These calculated values have been blurred a little, so none is exact

Task: estimate the approximate HSE06 result for a complex of C at an O site and a H interstitial in baddeleyite (ZrO2).
Answer: (+1/-1) level measured from the valence band maximum 2.92 eV